Compound; Symmetry; Method; Resistivity times mean free path [×10⁻¹⁶ Ω m²]
DySc2Bi; No. 63; ML-DFT (r2SCAN); 34.8
Mg8NiSn2; No. 12; ML-DFT (r2SCAN); 22.6